compound, space group, case, theory, remark, result
C₂₂H₁₈O₆, C2, F atom occupying an O lattice site (F(O)), ML-r²SCAN with HSE06 band edges, further charges may be stable, (0/+) level's depth below the conduction band minimum 2.24 eV
LuGe₂WN₇, P222, -, ML-DFT-r2SCAN, -, hole polaron effective mass 2.43 m_0
Ba₃Mg₃In₂Se₈I₂, P2₁/m, -, ML-r²SCAN+rVV10, -, electron effective mass for density of states calculations 0.37 m_0
AcSi₂GeN₅, I4/mcm, -, ML-r²SCAN shifted to the HSE06 gap, -, refractive index along the c axis at 589 nm 2.24